Neural-network predictions for possibly hypothetical materials (not calculations)

ML-r2SCAN meta-GGA run on LaAgOSe (P4bm) finished: second-order elastic constant C66 = 46.2 GPa
ML-r2SCAN+rVV10 run on CuMg2GeTe4 (I-42m) finished: second-order elastic constant C66 = 8.8 GPa
ML-r2SCAN meta-GGA run on Pt3RuAl4 (P4/mmm) finished: second-order elastic constant C66 = 98.7 GPa
ML-r2SCAN meta-GGA run on intermetallic BaY6 (C2/m) finished: second-order elastic constant C66 = 19.9 GPa
ML-r2SCAN meta-GGA run on intermetallic ZnFe2Co3Pt12 (Fmmm) finished: second-order elastic constant C66 = 118.4 GPa
ML-r2SCAN meta-GGA run on Co3RhF8 (cobalt rhodium fluoride) (P-1) finished: second-order elastic constant C66 = 33.4 GPa
ML-r2SCAN meta-GGA run on intermetallic Sr3Ni4Zn4 (P4/mbm) finished: second-order elastic constant C66 = 27.5 GPa
ML-r2SCAN+rVV10 run on Ca2Y6BeTe3 (calcium yttrium beryllium telluride) (C2/m) finished: second-order elastic constant C66 = 31.1 GPa